Within ML-HSE06 + spin-orbit coupling, the Ge0.875Sn0.125–Si0.0625Ge0.84375Sn0.09375 heterointerface, (001) orientation, at the in-plane lattice constant of Si0.3125Ge0.6875 (remark: this method failed a lab check) is found to have a conduction band offset (Si0.0625Ge0.84375Sn0.09375 relative to Ge0.875Sn0.125) of 0.06 eV. the AlAs–In0.375Ga0.625P heterointerface, (001) orientation, at the in-plane lattice constant of GaAs was studied in ML-HSE06 + spin-orbit coupling (remark: this method failed a lab check), where its conduction band offset (In0.375Ga0.625P relative to AlAs) equals 0.11 eV. Within ML-HSE06 + spin-orbit coupling, the In0.125Ga0.875As–In0.5Al0.5As0.5625P0.4375 heterointerface, (001) orientation, at the in-plane lattice constant of GaAs (remark: this method failed a lab check) is found to have a conduction band offset (In0.5Al0.5As0.5625P0.4375 relative to In0.125Ga0.875As) of 0.38 eV. Within ML-HSE06 + spin-orbit coupling, the GaAs–Al0.5625Ga0.4375As heterointerface, (001) orientation, at the in-plane lattice constant of InP (remark: this method failed a lab check) is found to have a conduction band offset (Al0.5625Ga0.4375As relative to GaAs) of 0.49 eV.